Predictions of a model fitted to DFT for real and hypothetical materials (not calculations).

ML-DFT-r2SCAN gives a stack with a mixed oxide of scandium (50%) and lutetium (50%) between amorphous SiO2 and amorphous HfO2 (remark: a learned potential made the glass; this method failed a lab check; the HfO2 is largely crystalline) a ΔVth of -0.183 V.
ML-DFT-r2SCAN gives a stack with a mixed oxide of dysprosium (75%) and tellurium (25%) between amorphous SiO2 and amorphous HfO2 (remark: a learned potential made the glass; this method failed a lab check; the HfO2 is largely crystalline) a ΔVth of -0.418 V.
ML-DFT-r2SCAN predicts that a stack with a mixed oxide of germanium (50%) and uranium (50%) between amorphous SiO2 and amorphous HfO2 (remark: a learned potential made the glass; this method failed a lab check; the HfO2 is largely crystalline) has a ΔVth of -0.202 V.
ML-DFT-r2SCAN gives a stack with a mixed oxide of germanium (75%) and molybdenum (25%) between amorphous SiO2 and amorphous HfO2 (remark: a learned potential made the glass; this method failed a lab check; the HfO2 is largely crystalline) a ΔVth of -0.145 V.
ML-DFT-r2SCAN gives amorphous SiO2/HfO2 with an oxide layer of 75% Ge and 25% Sm (remark: a learned potential made the glass; this method failed a lab check; the HfO2 is largely crystalline) a ΔVth of -0.169 V.
ML-DFT-r2SCAN gives a stack with a mixed oxide of barium (50%) and titanium (50%) between amorphous SiO2 and amorphous HfO2 (remark: a learned potential made the glass; this method failed a lab check; the HfO2 is largely crystalline) a ΔVth of -0.776 V.
ML-DFT-r2SCAN predicts that a stack with a mixed oxide of tungsten (50%) and zirconium (50%) between amorphous SiO2 and amorphous HfO2 (remark: a learned potential made the glass; this method failed a lab check; the HfO2 is largely crystalline) has a ΔVth of -0.150 V.
ML-DFT-r2SCAN gives a stack with a mixed oxide of titanium (75%) and phosphorus (25%) between amorphous SiO2 and amorphous HfO2 (remark: a learned potential made the glass; this method failed a lab check; the HfO2 is largely crystalline) a ΔVth of -0.207 V.
ML-DFT-r2SCAN gives a stack with a mixed oxide of molybdenum (75%) and gallium (25%) between amorphous SiO2 and amorphous HfO2 (remark: a learned potential made the glass; this method failed a lab check; the HfO2 is largely crystalline) a ΔVth of -0.110 V.
ML-DFT-r2SCAN predicts that amorphous SiO2/HfO2 with an oxide layer of 50% Ag and 50% Mo (remark: a learned potential made the glass; this method failed a lab check; the HfO2 is largely crystalline) has a ΔVth of -0.678 V.
ML-DFT-r2SCAN predicts that a stack with a mixed oxide of silver (75%) and titanium (25%) between amorphous SiO2 and amorphous HfO2 (remark: a learned potential made the glass; this method failed a lab check; the HfO2 is largely crystalline) has a ΔVth of -0.859 V.
ML-DFT-r2SCAN gives a stack with a mixed oxide of actinium (50%) and promethium (50%) between amorphous SiO2 and amorphous HfO2 (remark: a learned potential made the glass; this method failed a lab check; the HfO2 is largely crystalline) a ΔVth of -0.585 V.
ML-DFT-r2SCAN predicts that a stack with a mixed oxide of tungsten (75%) and carbon (25%) between amorphous SiO2 and amorphous HfO2 (remark: a learned potential made the glass; this method failed a lab check; the HfO2 is largely crystalline) has a ΔVth of -0.266 V.
ML-DFT-r2SCAN gives a stack with a mixed oxide of samarium (75%) and polonium (25%) between amorphous SiO2 and amorphous HfO2 (remark: a learned potential made the glass; this method failed a lab check; the HfO2 is largely crystalline) a ΔVth of -0.734 V.
ML-DFT-r2SCAN predicts that a stack with a mixed oxide of dysprosium (75%) and germanium (25%) between amorphous SiO2 and amorphous HfO2 (remark: a learned potential made the glass; this method failed a lab check; the HfO2 is largely crystalline) has a ΔVth of -0.312 V.
ML-DFT-r2SCAN predicts that a-SiO2/AlO_x/a-HfO2 (10.9×10¹⁴ Al atoms/cm² in the interlayer) (remark: a learned potential made the glass; this method failed a lab check; the HfO2 is largely crystalline) has a ΔVth of 0.200 V.
ML-DFT-r2SCAN gives amorphous SiO2/HfO2 with an oxide layer of 75% Sn and 25% C (remark: a learned potential made the glass; this method failed a lab check; the HfO2 is largely crystalline) a ΔVth of -0.082 V.
ML-DFT-r2SCAN gives a stack with a mixed oxide of scandium (50%) and ytterbium (50%) between amorphous SiO2 and amorphous HfO2 (remark: a learned potential made the glass; this method failed a lab check; the HfO2 is largely crystalline) a ΔVth of -0.179 V.
ML-DFT-r2SCAN gives a stack with a mixed oxide of holmium (75%) and titanium (25%) between amorphous SiO2 and amorphous HfO2 (remark: a learned potential made the glass; this method failed a lab check; the HfO2 is largely crystalline) a ΔVth of -0.246 V.
ML-DFT-r2SCAN gives a stack with a mixed oxide of gadolinium (50%) and vanadium (50%) between amorphous SiO2 and amorphous HfO2 (remark: a learned potential made the glass; this method failed a lab check; the HfO2 is largely crystalline) a ΔVth of -0.259 V.
ML-DFT-r2SCAN gives amorphous SiO2/HfO2 with an oxide layer of 50% Ga and 50% P (remark: a learned potential made the glass; this method failed a lab check; the HfO2 is largely crystalline) a ΔVth of -0.155 V.
ML-DFT-r2SCAN gives amorphous SiO2/HfO2 with an oxide layer of 50% La and 50% Tc (remark: a learned potential made the glass; this method failed a lab check; the HfO2 is largely crystalline) a ΔVth of -0.470 V.
ML-DFT-r2SCAN predicts that amorphous SiO2/HfO2 with an oxide layer of 75% Nd and 25% Zr (remark: a learned potential made the glass; this method failed a lab check; the HfO2 is largely crystalline) has a ΔVth of -0.464 V.
ML-DFT-r2SCAN gives a stack with a mixed oxide of beryllium (50%) and gallium (50%) between amorphous SiO2 and amorphous HfO2 (remark: a learned potential made the glass; this method failed a lab check; the HfO2 is largely crystalline) a ΔVth of 0.127 V.
ML-DFT-r2SCAN predicts that a-SiO2/ZrO_x/a-HfO2 (remark: a learned potential made the glass; this method failed a lab check; the HfO2 is largely crystalline) has a ΔVth of -0.091 V.
ML-DFT-r2SCAN predicts that a stack with a mixed oxide of lithium (75%) and strontium (25%) between amorphous SiO2 and amorphous HfO2 (remark: a learned potential made the glass; this method failed a lab check; the HfO2 is largely crystalline) has a ΔVth of -0.965 V.
ML-DFT-r2SCAN gives amorphous SiO2/HfO2 with an oxide layer of 75% Cs and 25% P (remark: a learned potential made the glass; this method failed a lab check; the HfO2 is largely crystalline) a ΔVth of -1.812 V.
ML-DFT-r2SCAN predicts that a stack with a mixed oxide of boron (50%) and lanthanum (50%) between amorphous SiO2 and amorphous HfO2 (remark: a learned potential made the glass; this method failed a lab check; the HfO2 is largely crystalline) has a ΔVth of -0.466 V.
ML-DFT-r2SCAN predicts that a stack with a mixed oxide of thallium (75%) and tellurium (25%) between amorphous SiO2 and amorphous HfO2 (remark: a learned potential made the glass; this method failed a lab check; the HfO2 is largely crystalline) has a ΔVth of -1.114 V.
ML-DFT-r2SCAN predicts that a stack with a mixed oxide of magnesium (50%) and yttrium (50%) between amorphous SiO2 and amorphous HfO2 (remark: a learned potential made the glass; this method failed a lab check; the HfO2 is largely crystalline) has a ΔVth of -0.371 V.
ML-DFT-r2SCAN predicts that amorphous SiO2/HfO2 with an oxide layer of 75% Sr and 25% In (remark: a learned potential made the glass; this method failed a lab check; the HfO2 is largely crystalline) has a ΔVth of -0.985 V.
ML-DFT-r2SCAN gives a stack with a mixed oxide of aluminum (50%) and thallium (50%) between amorphous SiO2 and amorphous HfO2 (remark: a learned potential made the glass; this method failed a lab check; the HfO2 is largely crystalline) a ΔVth of -0.729 V.